Approximate values from a learned model for possibly hypothetical materials (not calculations):

[ML-r2SCAN+rVV10] I41md TaP(001) on P-3m1 La2O2Se(0001) (remark: this method failed a lab check): separation work = 2.23 J/m²
[ML-r2SCAN+rVV10] Mg(101̄1)/Cu(110) interface, coincidence cell 3 (remark: this method failed a lab check): separation work = 2.48 J/m²